Surrogate-model predictions

We ran ML-predicted r2SCAN+rVV10 on a ZrIr₃(100)/PrOCl(001) stack (remark: this method failed a lab check: work of separation) and found that its work of separation (WoS) is 1.2 J/m².

We ran ML-predicted r2SCAN+rVV10 on a cubic CdSe(100)/LaP(100) stack and found that its work of separation (WoS) is 1.05 J/m².

We ran ML-predicted r2SCAN+rVV10 on a Ta₃B₂(100)/RbN₃(100) stack (remark: this method failed a lab check: work of separation) and found that its work of separation (WoS) is 1.24 J/m².

When a CuSe₂(001)/Pm(0001) stack is calculated with ML-predicted r2SCAN+rVV10, the work of separation (WoS) is 3.27 J/m².

We ran ML-predicted r2SCAN+rVV10 on an YB₂(11-20)/TiO₂(112) (I4₁/amd) stack (remark: this method failed a lab check: work of separation) and found that its work of separation (WoS) is 2.09 J/m².

We ran ML-predicted r2SCAN+rVV10 on a Ge(111)/PrBr₃(10-10) stack and found that its work of separation (WoS) is 0.36 J/m².

We ran ML-predicted r2SCAN+rVV10 on a Th₂N₂Te(103)/Mg₃Sb₂(0001) stack and found that its work of separation (WoS) is 1.12 J/m².

We ran ML-predicted r2SCAN+rVV10 on a TaRu(101)/CuRhO₂(10-14) stack (remark: this method failed a lab check: work of separation) and found that its work of separation (WoS) is 4.33 J/m².

When I4/mmm Gd2BiO2(101) on P63mc PbI2(0001) [4H polytype] is calculated with ML-predicted r2SCAN+rVV10 (remark: this method failed a lab check: work of separation), the work of separation (WoS) is 0.31 J/m².

When a MoSi₂(101)/RbTbSe₂(10-11) stack is calculated with ML-predicted r2SCAN+rVV10 (remark: this method failed a lab check: work of separation), the work of separation (WoS) is 0.75 J/m².

When R-3m HgIn(11-20) on F-43m GaAs(100) is calculated with ML-predicted r2SCAN+rVV10 (remark: this method failed a lab check: work of separation), the work of separation (WoS) is 1.27 J/m².

When a MgAg(110)/TaSi₂(10-10) stack is calculated with ML-predicted r2SCAN+rVV10, the work of separation (WoS) is 2.24 J/m².

We ran ML-predicted r2SCAN+rVV10 on Cmcm NbB(010) on I4/mcm KInTe2(110) (remark: this method failed a lab check: work of separation) and found that its work of separation (WoS) is 2.15 J/m².

When P63/mmc GaSe(0001) on P3121 AlAsO4(0001) is calculated with ML-predicted r2SCAN+rVV10, the work of separation (WoS) is 0.33 J/m².

We ran ML-predicted r2SCAN+rVV10 on a TiH₂(112)/CdF₂(110) stack (remark: this method failed a lab check: work of separation) and found that its work of separation (WoS) is 1.73 J/m².

When a Re(0001)/Dy(0001) stack is calculated with ML-predicted r2SCAN+rVV10, the work of separation (WoS) is 3.94 J/m².

We ran ML-predicted r2SCAN+rVV10 on P-6m2 MoC(10-10) on C2/m GaTe(20-1) (remark: this method failed a lab check: work of separation) and found that its work of separation (WoS) is 0.46 J/m².

We ran ML-predicted r2SCAN+rVV10 on a SiC₂N₄(110)/Ca₃BiN(110) stack and found that its work of separation (WoS) is 1.12 J/m².

When a LaTe(100)/CaO(100) stack is calculated with ML-predicted r2SCAN+rVV10 (remark: this method failed a lab check: work of separation), the work of separation (WoS) is 0.49 J/m².

We ran ML-predicted r2SCAN+rVV10 on a Cu(100)/Mo₃Si(111) stack and found that its work of separation (WoS) is 3.52 J/m².

We ran ML-predicted r2SCAN+rVV10 on W(110) on top of delafossite-type PtCoO₂(01−12) (remark: this method has passed no lab check, and failed one on pairs that react) and found that its interfacial cleavage energy is 3.97 J/m².

We ran ML-predicted r2SCAN+rVV10 on a LuNiSb(110)/AlSb(110) stack and found that its work of separation (WoS) is 2 J/m².

We ran ML-predicted r2SCAN+rVV10 on Cd(0001) on top of ZrO₂(001) (baddeleyite type) (remark: this method failed a lab check: a work of adhesion's change between two substrates) and found that its interfacial cleavage energy is 0.51 J/m².

We ran ML-predicted r2SCAN+rVV10 on Hf(0001) on CeO2(110) (fluorite structure) (remark: this method failed a lab check: a work of adhesion's change between two substrates) and found that its interfacial cleavage energy is 3.29 J/m².

When a Re(10-10)/BeO(0001)B stack is calculated with ML-predicted r2SCAN+rVV10 (remark: this method failed a lab check: work of separation), the work of separation (WoS) is 2.07 J/m².

When a Cr₃C₂(001)/AlP(110) stack is calculated with ML-predicted r2SCAN+rVV10 (remark: this method failed a lab check: work of separation), the work of separation (WoS) is 2.84 J/m².

When a Tc(0001)/BaWO₄(001) stack is calculated with ML-predicted r2SCAN+rVV10 (remark: this method failed a lab check: work of separation), the work of separation (WoS) is 1.04 J/m².

When a TiSi(110)/MgWO₄(110) stack is calculated with ML-predicted r2SCAN+rVV10 (remark: this method failed a lab check: work of separation), the work of separation (WoS) is 1.67 J/m².

When a Ti₅Si₃(0001)/DyH₂(111) stack is calculated with ML-predicted r2SCAN+rVV10, the work of separation (WoS) is 2.22 J/m².

We ran ML-predicted r2SCAN+rVV10 on a TaN(10-10) (P-6m2)/Cr(111) stack and found that its work of separation (WoS) is 3.31 J/m².

We ran ML-predicted r2SCAN+rVV10 on Pnma PtSi(011) on Fm-3m Au(100) and found that its work of separation (WoS) is 2.47 J/m².

When Pt(111) on RuSi(110) (caesium chloride structure) is calculated with ML-predicted r2SCAN+rVV10 (remark: this method has passed no lab check, and failed one on pairs that react), the interfacial cleavage energy is 4 J/m².